Estimated by a model fitted to DFT

{"compound": "hexagonal Pt2Si3(0001) on top of cubic LaMg(111)", "method": "ML-r2SCAN+rVV10", "work of separation per unit area [J m⁻²]": 2.72}
{"compound": "P42/mnm MgF2(110) on F-43m BN(110)", "method": "ML-r2SCAN+rVV10", "work of separation per unit area [J m⁻²]": 0.58}
{"compound": "I4/mmm Gd2BiO2(101) on I4/m Hf5Te4(110)", "method": "ML-r2SCAN+rVV10", "work of separation per unit area [J m⁻²]": 1.14}
{"compound": "P6322 Ni3N(0001) on P4/mmm CoPt(001)", "method": "ML-r2SCAN+rVV10", "work of separation per unit area [J m⁻²]": 4.42}